In place of calculations or measurements, all entries below give a machine-learned model's estimate of what the named method would yield. Some random noise has been added.

The short answer is that the surrogate r²SCAN best-site segregation energy for an interface between K and SiGe (110) containing zirconium at an interstitial site (remark: an idealized interface) is -1.6 eV.
The surrogate HSE value of the binding energy for neutral defects (> 0 is attractive) for the Re(Ge)–As(Ge) pair in diamond-cubic germanium (Fd-3m) is about 1.21 eV.
Our surrogate HSE estimate of the binding energy for the first-neighbour pair formed by the oxygen adatom and the sulfur adatom in 1L-WS2 (remark: all defects neutral) is about 0.9 eV.
If you need the pair binding energy for neutral defects (positive if bound) for the (Zr$_{Si}$ + Mo$_{Si}$) complex in diamond cubic Si, surrogate HSE gives about 2.4 eV.
This section concerns a Fe–Zn defect pair (Fe_i–Zn_i) in zinc-blende SiGe (alloy in an ordered configuration), whose pair binding energy for neutral defects (> 0 is attractive) in surrogate HSE is 1.26 eV.
Our surrogate r2SCAN+rVV10 estimate of the work of separation (relaxed, with the impurity staying on whichever surface gives the lower energy) for Ni2B (101) covered first with 6.3e14 atoms/cm² of sulfur and then with CuZn (110) (remark: this method has passed no lab check, and failed one on pairs that react) is 1.3 J/m2.
Surrogate HSE | the barium–tellurium complex (BaZr–TeO) in tetragonal zirconium silicate (I4$_{1}$/amd) | binding energy (positive if they attract) (between neutral defects) | 2.21 eV
The surrogate r²SCAN prediction for the segregation energy per dopant atom of nitrogen on the Si sublattice at the interface of TiNi3 (relaxed from COD 1010452) on Si (111) (remark: an idealized interface) is about -3.0 eV.
Note on a single iron interstitial bound to a vacancy whose nearest neighbours include two Al in Si (silicon) (remark: all defects neutral): interstitial-to-cluster binding energy with surrogate HSE is 2.79 eV.
The predicted binding energy (positive if they attract) (between neutral defects) for the (O$_{\mathrm{i}}$ + Ru$_{\mathrm{Be}}$) complex in bromellite (BeO), using surrogate HSE, is about 5.8 eV.
Surrogate r²SCAN puts the relaxed work of separation (cost per unit area of detaching the film, with the impurity on the more favourable face) for a layer of Ir (111) on a substrate of KCl (001) with 5.1e14 atoms/cm² of silicon sandwiched between them (remark: not checked against measurements) at 0.2 J/m2.
Note that the surrogate HSE pairing energy (neutral defects, positive means attraction) for the (Co_{i}–Sc_{i}) defect complex in zinc-blende Si0.5Ge0.5 (ordered alloy phase) is 1.1 eV.
